These calculated values have been blurred a little, so none is exact.

System: interstitial Sn in the amorphous film of an a-Ti₀.₅₀Si₀.₅₀/Si contact (site 1, 4 Ti and 5 Si neighbors, sample 23); functional: approximate r2SCAN (VASP, relaxed); segregation energy from the bulk: -0.4 eV.
The table lists the approximate HSE06+SOC segregation energy from the bulk for substitutional In on Si site 4 of plane 2, with 4 Si nearest neighbors, in sample 3 of an amorphous Ti₀.₃₃Si₀.₆₇ contact to Si as about -1.2 eV.
Estimated segregation energy from the bulk for substitutional S on Si site 2 of plane 2, with 4 Si nearest neighbors, in sample 4 of an amorphous Ni₀.₅₀Si₀.₅₀ contact to Si (approximate r2SCAN (VASP, unrelaxed)): about -1.3 eV.
The approximate HSE06+SOC functional places the segregation energy from the bulk for wide model 3 of the a-Ti₀.₅₀(Si,Ge)0.50/Si₀.₅Ge₀.₅ interface with S_Ge in plane 5 (site 6, first shell of 1 Ge and 3 Si) at about -0.80 eV.
Question: For B-doped a-Ti₀.₅₀Si₀.₅₀/Si contact sample 7 (dopant on Si site 4, layer 2, coordination: 1 Ti + 4 Si), what is the segregation energy from the bulk in approximate HSE06+SOC? Answer: about -0.44 eV.
Modelling As in a void of the film (site 3, with 2 Ti and 6 Si as neighbours) at a contact of amorphous Ti0.50Si0.50 on Si, sample 6 with approximate HSE06+SOC, one finds that the segregation energy from the bulk is about 0.2 eV.
Modelling Sb-doped a-Pt₀.₅₀Si₀.₅₀/Si contact sample 2 (dopant on Si site 1, layer 1, coordination: 2 Pt + 2 Si) with approximate r2SCAN (VASP, relaxed), one finds that the segregation energy from the bulk is -0.87 eV.
For substitutional In on Si site 2 of plane 3, with 4 Si nearest neighbors, in sample 4 of an amorphous Ni₀.₅₀Si₀.₅₀ contact to Si, we find the approximate r2SCAN (VASP, relaxed, spin orbit: False) segregation energy from the bulk to be about -0.49 eV.
The approximate HSE06 (VASP, unrelaxed) result for the segregation energy from the bulk of the Ga-doped a-Ti₀.₅₀Si₀.₅₀/Si contact (wide-cell sample 1, dopant on Si site 1 in plane 3, with 4 Si neighbors) is about -1.2 eV.
We report the approximate r2SCAN (VASP, unrelaxed) segregation energy from the bulk for Ga substituting for Ge in plane 3 (site 3, 2 Ge and 2 Si neighbors) at the a-Ti₀.₅₀(Si,Ge)0.50/Si₀.₅Ge₀.₅ interface, sample 10 as about -0.27 eV.
Based on approximate r2SCAN (VASP, relaxed), the segregation energy from the bulk for S for Ge in plane 1 (site 3, with 1 Ti, 2 Ge and 1 Si as neighbours) at a contact of amorphous Ti0.50(Si,Ge)0.50 on Si0.5Ge0.5, sample 20 is estimated at about -2.0 eV.
